Estimates from a network trained on simulations for possibly hypothetical materials (not calculations):

We ran ML-r2SCAN with HSE06 band edges on Al on Ga's site in BeGa2SnAs4 in I-42m (remark: further charges may be stable) and found that its transition level above valence band (0/-1) is 1.52 eV.